According to ML-r²SCAN, Zr₃Se [P2₁/m] has a Drude plasma energy ħΩ_p of 2.4 eV. According to ML-r²SCAN, Y4C2TeSe [P6/mmm] has a Drude plasma energy ħΩ_p of 1.4 eV. According to ML-r²SCAN, CuHfIr₂ [P4/mmm] has a Drude plasma energy ħΩ_p of 5.0 eV. At the ML-r²SCAN level, CdFeSbRh3 [P4/mmm] shows a r2SCAN plasma frequency of 3.8 eV. At the ML-r²SCAN level, Ru₄Sb₃Te₅ [R3] shows a Drude plasma energy ħΩ_p of 1.7 eV. At the ML-r²SCAN level, Ba₂Pd₄ZnIn₃ [P4/mbm] shows a Drude plasma energy ħΩ_p of 4.1 eV. At the ML-r2SCAN+rVV10 level, CaZr₄Te₈ [C2/m] shows a Drude plasma energy ħΩ_p of 2.7 eV. At the ML-r²SCAN level, Y6IrIn2 [P21/c] shows a Drude plasma energy ħΩ_p of 1.5 eV. According to ML-r2SCAN+U, CoPt₂RhO₅ [Imm2] has a Drude plasma energy ħΩ_p of 2.6 eV. At the ML-r²SCAN level, Hf₃Mg₂Al₂Ga [Cmmm] shows a Drude plasma energy ħΩ_p of 3.5 eV. According to ML-r2SCAN+rVV10, Tl₄YTeSe₂ [P-4m2] has a Drude plasma energy ħΩ_p of 2.8 eV. According to ML-r²SCAN, Hf₂ZnSi [P2₁/m] has a r2SCAN plasma frequency of 4.3 eV. At the ML-r2SCAN+rVV10, from the Fermi surface level, ordered In₀.₇₅Ga₀.₂₅Se [I-42m] shows a mean plasma energy ħω_p of 0.5 eV. At the ML-r2SCAN+rVV10, from the Fermi surface level, GdTlI [P4/nmm] shows a mean plasma energy ħω_p of 3.3 eV. At the ML-r²SCAN level, Ba₃Ta₃Zn₃Si₃C₂ [P4mm] shows a Drude plasma energy ħΩ_p of 2.8 eV. At the ML-r²SCAN level, CrGa₂ [P6₃/mmc] shows a Drude plasma energy ħΩ_p of 2.5 eV.